Properties predicted by machine learning for known or invented materials (not first-principles results):

With ML-DFT (r2SCAN), we obtain for NbO7Y3 [P-1] a frequency of the highest polar LO mode of 805 cm⁻¹. Calculations on Ru4S7Se [R-3] with ML-DFT (r2SCAN) yield a frequency of the highest polar LO mode of 447 cm⁻¹. Calculations on CoF6Rh [P-1] with ML-r2SCAN+U and HSE06 yield a frequency of the highest polar LO mode of 667 cm⁻¹. Calculations on Ba2Ce3O8 [C2/m] with ML-DFT (r2SCAN) yield a frequency of the highest polar LO mode of 574 cm⁻¹. With ML-r2SCAN+rVV10 and PBEsol+U, we obtain for CoN2S2Si2 [C2/m] a frequency of the highest polar LO mode of 1004 cm⁻¹. Calculations on EuHgS4Sn [Ama2] with ML-PBEsol+U yield a frequency of the highest polar LO mode of 364 cm⁻¹. With ML-r2SCAN and r2SCAN+rVV10, we obtain for AgCrS4Zr [Imma] a frequency of the highest polar LO mode of 368 cm⁻¹. Calculations on AlCdScSe4 [I-4] with ML-r2SCAN+rVV10 and r2SCAN yield a frequency of the highest polar LO mode of 399 cm⁻¹. With ML-DFT (r2SCAN), we obtain for N2OZr2 [P63/mmc] a frequency of the highest polar LO mode of 782 cm⁻¹. Calculations on O8Sc2Sn3 [C2/m] with ML-r2SCAN+U and HSE06 yield a frequency of the highest polar LO mode of 722 cm⁻¹. Calculations on Al9O2S13Tl3 [P-6] with ML-DFT (r2SCAN) yield a frequency of the highest polar LO mode of 743 cm⁻¹. Calculations on Zn3FeTaO7 [I4mm] with ML-r2SCAN+U and HSE06 yield a frequency of the highest polar LO mode of 828 cm⁻¹. Calculations on Br6Cs2LiSc [P-3m1] with ML-r2SCAN and r2SCAN+rVV10 yield a frequency of the highest polar LO mode of 333 cm⁻¹. Calculations on Li6Na2Te13Th3W [P-4] with ML-r2SCAN and r2SCAN+rVV10 yield a frequency of the highest polar LO mode of 329 cm⁻¹. Calculations on AlTe [P-6m2] with ML-r2SCAN and r2SCAN+rVV10 yield a frequency of the highest polar LO mode of 368 cm⁻¹. Calculations on S3SeZn4 [P-43m] with ML-DFT (r2SCAN) yield a frequency of the highest polar LO mode of 330 cm⁻¹. Calculations on CrC6N2H4Br2 [P21] with ML-r2SCAN+rVV10 and HSE06 yield a frequency of the highest polar LO mode of 3257 cm⁻¹. Calculations on Na8N2Te [I41md] with ML-DFT (r2SCAN) yield a frequency of the highest polar LO mode of 496 cm⁻¹. Calculations on Al2Ga2Mg4N8Sn [C2/c] with ML-DFT (r2SCAN) yield a frequency of the highest polar LO mode of 783 cm⁻¹. Calculations on Rb6CoSe4 [P63mc] with ML-r2SCAN+rVV10 and HSE06 yield a frequency of the highest polar LO mode of 191 cm⁻¹. With ML-r2SCAN and r2SCAN+rVV10, we obtain for KRbS [F-43m] a frequency of the highest polar LO mode of 221 cm⁻¹. Calculations on As6O25Si5 [R3] with ML-DFT (r2SCAN) yield a frequency of the highest polar LO mode of 1129 cm⁻¹. Calculations on B2Ba2ClHoO6 [P21/m] with ML-DFT (r2SCAN) yield a frequency of the highest polar LO mode of 1414 cm⁻¹. Calculations on AlLu3O2S3 [Pnma] with ML-DFT (r2SCAN) yield a frequency of the highest polar LO mode of 653 cm⁻¹.